ML-r2SCAN+rVV10 gives C6H6Br2Cl2CuN4 (P21/c) an estimated band gap of 1.28 eV.